ML-DFT (r2SCAN) gives Pt₃FeCo₃ (space group Cmcm) an energy of formation of -0.15 eV/atom.

ML-DFT (r2SCAN) predicts that Ca₁₂K₂As₁₅ (space group C2/m) has an energy of formation of -1.16 eV/atom.

ML-DFT (r2SCAN) gives Sr3AuN (space group Pnma) an energy of formation of -0.69 eV/atom.

ML-DFT (r2SCAN) predicts that In₄Ag₂Se₇ (space group P2₁) has an energy of formation of -0.59 eV/atom.